Approximate values from a learned model for known or invented materials (not first-principles results)

With an ML model of the study of a defect (r2SCAN+rVV10, against HSE06's band edges), we obtain for Bᵢ in Bi₄As₂Se₃ (P3̄m1) (remark: further charges may be stable) an E_f(defect) at EF = (EV + EC)/2 for the most favorable chemical potentials of 0.71 eV.
Calculations on a CoSi₂(111) contact to single-layer MoSi₂N₄ with ML-r2SCAN+rVV10 yield an unrelaxed work of separation W_sep of 0.34 J m-2.
Calculations on amorphous Hf40Zr26Ga20Si14 oxynitride with 23% N with ML-r2SCAN+rVV10 (remark: a learned potential made the glass) yield a Young's modulus of 137 GPa.
With ML-r2SCAN+rVV10, we obtain for Pr3TaO4Cl6 (P63/m) an effective mass of electrons of 3.8 m_e.
With ML-r2SCAN meta-GGA, we obtain for Sn₂NiH₆ (Fm3̄m) a ΔEf of 0.14 eV/atom.
With ML-r2SCAN+rVV10, we obtain for CsLiPuS3 (P21/m) (remark: without LO-TO splitting) an ω_max(Γ) of 394 1/cm.
With ML-r2SCAN+rVV10, we obtain for InGaN₂(100) (Pmc2₁) [wurtzite (11-20)] on Ga₂O₃(0001) (R3̄c) (remark: this method failed a lab check) a work of separation per unit area of 2.09 J m-2.
Calculations on 71SnO₂·21.9Ga₂O₃·7.1In₂O₃ glass with ML-r2SCAN+rVV10 (remark: a learned potential made the glass) yield a ρ of 6.28 g cm⁻³.